Estimates, from a fitted model

# ML-estimated band gap [eV]
K2Dy2As2S9: 2.38
CdSe0.44S0.56: 2.01
ScTaO4: 5.13
Cd3Te2Mo0.9Pd0.1O10: 3.57
Rb2InAgBr6: 2.41
Sr3O4: 3.81
YbSr3Fe4O12: 0.89